AuAl₈Sn₂ intermetallic [C2/m, no. 12] by ML-r²SCAN => ρλ along the worst axis 16 ×10⁻¹⁶ Ω m²
scandium tantalum nitride (Sc₃TaN₄) [R3̄m, no. 166] by ML-r²SCAN => ρλ along the worst axis 17 ×10⁻¹⁶ Ω m²
magnesium iridium silicide (Mg₈Ir₂Si) [C2/m, no. 12] by ML-r²SCAN => ρλ along the worst axis 25 ×10⁻¹⁶ Ω m²
Mg₂Pd₂Ga intermetallic [C2/c, no. 15] by ML-r²SCAN => ρλ along the worst axis 26 ×10⁻¹⁶ Ω m²
Ca₂Rh₃Ga₂ intermetallic [I4/m, no. 87] by ML-r²SCAN => ρλ along the worst axis 32 ×10⁻¹⁶ Ω m²
Cd₄SnGa intermetallic [C2/m, no. 12] by ML-r²SCAN => ρλ along the worst axis 15 ×10⁻¹⁶ Ω m²
Zn₃Co₁₆Ni₆Pt₁₄ intermetallic [P3̄, no. 147] by ML-r²SCAN => ρλ along the worst axis 18 ×10⁻¹⁶ Ω m²
V4ZnAuN2 [P-6m2] by ML-r²SCAN => ρλ along the worst axis 43 ×10⁻¹⁶ Ω m²
Ti3Cr2Ge3 [P63/mcm] by ML-r²SCAN => ρλ along the worst axis 36 ×10⁻¹⁶ Ω m²
Y5F4Te [Immm] by ML-r²SCAN => ρλ along the worst axis 77 ×10⁻¹⁶ Ω m²
La₂Rh₃RuAu₄ intermetallic [P4̄m2, no. 115] by ML-r²SCAN => ρλ along the worst axis 37 ×10⁻¹⁶ Ω m²
MgIr2Zn [Cmmm] by ML-r²SCAN => ρλ along the worst axis 11 ×10⁻¹⁶ Ω m²
Y4MgAl3Ga3Pt [P-6m2] by ML-r²SCAN => ρλ along the worst axis 35 ×10⁻¹⁶ Ω m²
Mg₃ZnCu₄Ru₃Au [Imm2, no. 44] by ML-r²SCAN => ρλ along the worst axis 24 ×10⁻¹⁶ Ω m²
Y3Mg9Zn4In9Cu3 [Amm2] by ML-r²SCAN => ρλ along the worst axis 32 ×10⁻¹⁶ Ω m²
La₂SrPdSi₂Sn₃ [Amm2, no. 38] by ML-r²SCAN => ρλ along the worst axis 32 ×10⁻¹⁶ Ω m²
zirconium iridium antimonide (Zr₃Ir₁₂Sb) [P4/mmm, no. 123] by ML-r²SCAN => ρλ along the worst axis 24 ×10⁻¹⁶ Ω m²
MgHfZnGa intermetallic [P1, no. 1] by ML-r²SCAN => ρλ along the worst axis 25 ×10⁻¹⁶ Ω m²
Y₂CNi₂ [C2/c, no. 15] by ML-r²SCAN => ρλ along the worst axis 32 ×10⁻¹⁶ Ω m²
MnCu₄S₂O₃ [Pmmn, no. 59] by ML-r²SCAN => ρλ along the worst axis 250 ×10⁻¹⁶ Ω m²
CdPd₆Au₂ intermetallic [C2/m, no. 12] by ML-r²SCAN => ρλ along the worst axis 15 ×10⁻¹⁶ Ω m²
Cr₄CoNi₆Rh₂ intermetallic [Pnn2, no. 34] by ML-r²SCAN => ρλ along the worst axis 20 ×10⁻¹⁶ Ω m²
Zr₂Nb₄C₃Sb₃ [C2/c, no. 15] by ML-r²SCAN => ρλ along the worst axis 23 ×10⁻¹⁶ Ω m²
TiMn₃Pd₁₂ intermetallic [P4/mmm, no. 123] by ML-r²SCAN => ρλ along the worst axis 18 ×10⁻¹⁶ Ω m²
ScVPt2 [P4/mmm] by ML-r²SCAN => ρλ along the worst axis 24 ×10⁻¹⁶ Ω m²
Ni₈SiP₂ [Immm, no. 71] by ML-r²SCAN => ρλ along the worst axis 21 ×10⁻¹⁶ Ω m²
titanium vanadium carbide (TiV₅C₄) [C2/m, no. 12] by ML-r²SCAN => ρλ along the worst axis 27 ×10⁻¹⁶ Ω m²
strontium palladium silicide (Sr₄PdSi₃) [Pmm2, no. 25] by ML-r²SCAN => ρλ along the worst axis 172 ×10⁻¹⁶ Ω m²
Sr₄Mn₆ZnCu intermetallic [P3m1, no. 156] by ML-r²SCAN => ρλ along the worst axis 97 ×10⁻¹⁶ Ω m²
Hf₆CoGa₂ intermetallic [P6̄2m, no. 189] by ML-r²SCAN => ρλ along the worst axis 28 ×10⁻¹⁶ Ω m²
Y3Zn3Ga [Imm2] by ML-r²SCAN => ρλ along the worst axis 37 ×10⁻¹⁶ Ω m²
chromium iron germanide (Cr₂FeGe) [P4/mmm, no. 123] by ML-r²SCAN => ρλ along the worst axis 26 ×10⁻¹⁶ Ω m²